Estimated by a model fitted to DFT

Calculations on a substitutional Sc impurity at the Hf site neighboring vanadium in an interstitial position in orthorhombic hafnium oxide (space group Pca21, No. 29) with estimated hybrid DFT (HSE06) (remark: shallow levels aren't counted) yield a (0/+) level relative to the valence band maximum of 3.52 eV.